These calculated values have been blurred a little, so none is exact.

What does approximate HSE06 give for the metastable double donor level (2+/+) above Ev of Cl on Se's site next to Cl on Se's site in zinc-blende ZnSe (F-43m)? about 2.16 eV.
In the approximate HSE06 description of the F-S pair (F_O–S_O) in monoclinic hafnium(IV) oxide (remark: F_O–S_O(+7) is lower with its parts further apart; F_O–S_O(+7) may not be converged; a level of F_O–S_O may be missing), the metastable transition level (7+/6+) above Ev is 1.2 eV.
The approximate r²SCAN data give the metastable double donor level (2+/+) above Ev for N on O's site next to Ti on Hf's site in HfZrO4 (Pc, an ordered alloy) as about 1.39 eV.
In the case of Nb on Hf's site next to a vacancy of Hf in monoclinic HfO2 (P21/c) (remark: Nb_Hf–v_Hf can rearrange into a lower defect), the metastable triple acceptor level (2−/3−) above Ev from approximate HSE06 is 1.47 eV.
